Estimated by a model fitted to DFT

Task: estimate the ML-estimated HSE06 result for the nearest-neighbour configuration of the O_i defect and a vacant In site in zinc-blende InP.
Answer: complex binding energy, v_In(0) + O_i(0) → v_In–O_i(0) 1 eV

Q: What does surrogate HSE06 give for W on the Ga site beside S substituting for O in β-Ga2O3 (C2/m)?
A: The complex binding energy with E_F at the host's own trapped hole's level is -2.8 eV.